Estimates, from a fitted model

Table. ML-estimated atomic volume Ω [Å³].
PCo3 (space group Pm-3m), 10.96
Re2Cl6PbCN2O10, 20.0
Gd0.95Ce0.05Br1.9Cl1.1, 28.0
CsNbAl2O6, 14.88
HfCr2Se8Br14O2, 29.5
Ba3LaZn3P3F6, 19.13
LiMnH2N3O7 (space group P21/c, monoclinic), 10.98
K2H16PbP2C6O6 (space group C2/c, monoclinic), 11.28